Estimated by a model fitted to DFT

Calculations on a hexagonal ZrNi₃(101̄0)/hexagonal Co(101̄1) junction with ML-estimated r2SCAN+rVV10 yield a work of separation of 4.49 J m⁻². With ML-estimated r2SCAN+rVV10, we obtain for a cubic AlAs(100)/tetragonal ZnP₂(001) junction a work of separation of 1.03 J m⁻². Calculations on a trigonal Er₂O₂Se(0001)/orthorhombic MoO₃(100) junction with ML-estimated r2SCAN+rVV10 yield a work of separation of 0.47 J m⁻². Calculations on an orthorhombic HfSi(001)/CsCl-type TbZn(111) junction with ML-estimated r2SCAN+rVV10 yield a work of separation of 2.62 J m⁻².